Calculated results with some random noise added

Q: What does approximate HSE06 give for Y on the Ge site beside Si in place of one Ge atom in quartz-type GeO2 (remark: Si_Ge–Y_Ge can rearrange into a lower defect; the host may rearrange around Si_Ge–Y_Ge(+1); Y_Ge can rearrange into a lower defect; the host may rearrange around Y_Ge(+1))?
A: The energy gain upon Si_Ge(0) + Y_Ge(+1) → Si_Ge–Y_Ge(+1) is -0.07 eV.

Task: estimate the approximate HSE06 result for substitutional W on the Hf sublattice paired with a missing O atom in monoclinic HfO2 (remark: some electrons of W_Hf–v_O(-3) may be the host's own; some electrons of W_Hf(-3) may be the host's own).
Answer: binding energy evaluated at the conduction band's bottom 1.74 eV

Q: What does approximate r2SCAN give for the 0 state of Pt_int in Al2O3 in C2/m (θ-phase)?
A: The migration barrier (along [0 1 0]) is 0.99 eV.

Task: estimate the approximate HSE06 result for carbon replacing an oxygen atom next to a hydrogen interstitial in monoclinic ZrO2 in P21/c.
Answer: binding energy of the complex formed via C_O(-2) + H_i(-1) → C_O–H_i(-3) -0.14 eV

Task: estimate the approximate r2SCAN result for the +1 state of Br in interstitial configuration in InGaZnO4 (ordered crystalline).
Answer: migration barrier (along [0 1 0]) 1.09 eV

Task: estimate the approximate HSE06 result for the nearest-neighbour configuration of substitutional N on the O site and a vacancy left by a missing O atom in rock-salt MgO.
Answer: binding energy when E_F lies at mid-gap 0.58 eV

Task: estimate the approximate HSE06 result for the B_C-C_i complex in 4H-SiC (remark: B_C–C_i(+1) has rearranged away from the named sites).
Answer: thermodynamic +1/-1 level above the valence band 2.9 eV

Q: What does approximate HSE06 give for the C-on-Si substitution and the B-on-Si substitution on neighbouring sites in α-quartz SiO2 in P3221?
A: The 0/-1 transition level relative to the CBM (downward) is 5.26 eV.

Q: What does approximate r2SCAN give for vacancy-mediated carbon diffusion in HfSiO4 in I41/amd (zircon-type, on O's site, paired with a vacancy of O, charge 0) (remark: In r2SCAN a form with the empty site further from the guest, or the host further rearranged, lies up to 0.8 eV below the lowest compact form)?
A: The diffusion barrier (along [1 0 0]) is 2.14 eV.

Task: estimate the approximate HSE06 result for the 1NN complex of the Na interstitial with substitutional Au on the Si site in diamond cubic Si in Fd-3m.
Answer: energy released by the reaction Au_Si(-1) + Na_i(+1) + e⁻ → Au_Si–Na_i(-1) 1.21 eV

Q: What does approximate HSE06 give for Al on Ga's site next to Be on Ga's site in beta-Ga2O3?
A: The transition level above valence band (0/-1) is 0.92 eV.

Task: estimate the approximate HSE06 result for the +3 state of interstitially diffusing Fe in La2O3 in P-3m1 (hexagonal, unpaired electrons: 5) (remark: The lowest form's or the saddle's largest moves, in the smaller cell and then in HSE06, add up to over 0.8 Å, so HSE06's value is less sure).
Answer: migration barrier (within the (0 0 1) plane) 1.29 eV

Q: What does approximate r2SCAN give for Na(i) with charge +1 in In2O3 (bixbyite)?
A: The migration barrier (in all three dimensions) is 1.37 eV.

Q: What does approximate HSE06 give for a nearest-neighbor pair of a Sb atom occupying a Si site and B replacing a Si atom in zinc-blende SiGe (an ordered alloy) (remark: B_Si(-1) can rearrange into a lower defect)?
A: The binding energy with the Fermi level at the valence band's top is 0.78 eV.

Q: What does approximate HSE06 give for a complex of a Fe_Ga substitution and a vacant Ga site in wurtzite GaN in P63mc?
A: The reaction energy gain for Fe_Ga(0) + v_Ga(-2) → Fe_Ga–v_Ga(-2) is 0.1 eV.

Task: estimate the approximate HSE06 result for substitutional Hf on the Al site next to the S_N substitutional defect in wurtzite AlN in P63mc.
Answer: depth of the +2/+1 level below the CBM 1.51 eV

Task: estimate the approximate HSE06 result for the nearest-neighbour configuration of Al at a site normally held by Si and F occupying one O site in ZrSiO4 in I41/amd.
Answer: binding energy of the +1 complex 0.87 eV

Q: What does approximate r2SCAN give for interstitial W carrying total charge +2 in BeO (wurtzite, unpaired electrons: 2)?
A: The kinetic barrier to long-range diffusion (within the (0 0 1) plane) is 1.7 eV.

Task: estimate the approximate HSE06 result for a N_O substitution in bixbyite Sc2O3.
Answer: (0/-1) level measured from the valence band maximum 1.89 eV

Q: What does approximate r2SCAN give for the 0 state of Ar atom at an interstitial site in zinc-blende GaAs?
A: The activation energy for migration (in all three dimensions) is 1.09 eV.

Task: estimate the approximate HSE06 result for the Sc_Hf-Y_Hf pair in Hf0.5Zr0.5O2 in hafnia's polar orthorhombic form, with Hf and Zr in alternate (001) planes.
Answer: thermodynamic charge transition level (0/-2) from the valence band 0.44 eV

Task: estimate the approximate r2SCAN result for Sc_Ga–V_Ga pair [-3] in GaSb (zinc-blende).
Answer: hopping barrier for long-range diffusion (in all three dimensions) 1.99 eV

Task: estimate the approximate HSE06 result for the Al_C-O_C pair in C in Fd-3m.
Answer: binding energy (positive if they attract) (Al_C(-1) + O_C(0) → Al_C–O_C(-1)) 3.55 eV

Task: estimate the approximate r2SCAN result for Cr interstitial in the +1 charge state in Si2N2O (orthorhombic, unpaired electrons: 5).
Answer: hopping barrier for long-range diffusion (along [0 0 1]) 0.15 eV